Estimates for ideal, clean interfaces

| Crystal | Method | Remark | Interfacial work of separation [J/m²] |
|---|---|---|---|
| Pm-3m BaMoO3(100) on P63/mmc MnAs(10-10) | estimated r2SCAN+rVV10 | - | 1.09 |
| Fm-3m Pd(100) on R-3c Zr3O(10-11) | estimated r2SCAN+rVV10 | - | 4.73 |
| Cmcm TiSi2(010) on Im-3m K(100) | estimated r2SCAN+rVV10 | - | 1 |
| C2/m CoGe(110) on Fm-3m Rh(111) | estimated r2SCAN+rVV10 | - | 4.03 |
| Sn (100) grown on BaAg<sub>5</sub> (10-10) | estimated r2SCAN+rVV10 | - | 1.33 |
| Ga (010) in contact with La-terminated La<sub>2</sub>SiO<sub>5</sub> (010) | estimated r2SCAN+rVV10 | this method failed a lab check: a work of adhesion's change between two substrates | 0.97 |
| Ir (111) grown on ilmenite-type CaSnO<sub>3</sub> (0001) | estimated r2SCAN+rVV10 | this method failed a lab check: work of separation | 0.74 |
| Nb<sub>3</sub>Se<sub>4</sub> (10-10) grown on LaMg (110) | estimated r2SCAN+rVV10 | - | 1.66 |
| CuPd (110) in contact with CdF<sub>2</sub> (110) | estimated r2SCAN+rVV10 | this method failed a lab check: a work of adhesion's change between two substrates | 1.2 |
| Mg (0001) in contact with ZnTiO<sub>3</sub> (0001) | estimated r2SCAN+rVV10 | this method failed a lab check: a work of adhesion's change between two substrates | 1.37 |
| InSe (0001) [P6<sub>3</sub>/mmc] grown on ZnFe<sub>2</sub>O<sub>4</sub> (111) | estimated r2SCAN+rVV10 | - | 0.41 |
| P63/mcm Ti5Si3(0001) on P42/mnm MoO2(100) | estimated r2SCAN+rVV10 | - | 2.94 |
| I4/mmm Hf3Te2(001) on F-43m BN(110) | estimated r2SCAN+rVV10 | this method failed a lab check: work of separation | 0.39 |
| NbIr (100) grown on LaGaO<sub>3</sub> (100) | estimated r2SCAN+rVV10 | this method failed a lab check: work of separation | 3.1 |
| LaZn<sub>5</sub> (11-21) grown on BAs (100) | estimated r2SCAN+rVV10 | this method failed a lab check: work of separation | 2.19 |
| ZrTe (11-20) grown on NbP (103) | estimated r2SCAN+rVV10 | - | 1.91 |
| P-6m2 WC(11-20) on Pm-3m ZrIr3(111) | estimated r2SCAN+rVV10 | - | 5.73 |
| Si (100) grown on Cu<sub>2</sub>CdGeTe<sub>4</sub> (001) | estimated r2SCAN+rVV10 | - | 1.31 |
| Pm-3m TiIr3(100) on Pm-3m CoAl(110) | estimated r2SCAN+rVV10 | - | 5.22 |
| WC (10-11) grown on MoP<sub>2</sub> (010) | estimated r2SCAN+rVV10 | - | 2.7 |
| Co<sub>2</sub>MnSi (110) grown on W<sub>5</sub>Si<sub>3</sub> (110) | estimated r2SCAN+rVV10 | - | 4.11 |
| fcc Co (111) grown on MgAu (110) | estimated r2SCAN+rVV10 | - | 2.75 |
| PdHg (110) grown on B (10-11) | estimated r2SCAN+rVV10 | this method failed a lab check: work of separation | 2.44 |
| Fm-3m Au(111) on C2/c Ba2ZnO3(001) | estimated r2SCAN+rVV10 | this method failed a lab check: work of separation | 0.93 |
| ZrNi<sub>3</sub> (10-11) grown on MgAl<sub>2</sub>C<sub>2</sub> (10-11) | estimated r2SCAN+rVV10 | this method failed a lab check: work of separation | 3.24 |
| AlF<sub>3</sub> (10-14) grown on TlBr (110) | estimated r2SCAN+rVV10 | - | 0.54 |
| Ni<sub>3</sub>B (010) grown on SrS (100) | estimated r2SCAN+rVV10 | this method failed a lab check: work of separation | 1.96 |
| rhombohedral RbLaS2 (10-11) covered by cubic LuS (100) | estimated r2SCAN+rVV10 | this method failed a lab check: work of separation | 0.44 |
| Ti<sub>2</sub>C (110) grown on CsAu (110) | estimated r2SCAN+rVV10 | this method failed a lab check: work of separation | 1.53 |
| P63/mmc Re(0001) on Pbcm PbO(100) | estimated r2SCAN+rVV10 | this method failed a lab check: work of separation | 1.07 |
| Cu<sub>3</sub>Al (021) grown on ThIr<sub>5</sub> (10-10) | estimated r2SCAN+rVV10 | - | 4.28 |
| I4/mmm In(110) on R-3m CuRhO2(01-12) | estimated r2SCAN+rVV10 | this method failed a lab check: work of separation | 1.71 |